Estimates, from a fitted model

Columns: ML-estimated bulk modulus [GPa]; ML-estimated thermal conductivity [W/(m K)]
Cs1.98Tl0.02CoBr4: 12.4 0.61
MnIr2.94Pt0.06: 275 34
Sr<sub>2</sub>V<sub>2</sub>FeHO<sub>9</sub> [P2<sub>1</sub>/m]: 85 1.9
HfSbSe: 92 6.7
Bi<sub>6</sub>F<sub>7</sub>: 46.0 14
La<sub>0.7</sub>Ce<sub>0.3</sub>H<sub>1.9</sub>: 60 13
Sr5C12O12: 53 3.0
Na3CuO2: 47.5 2.8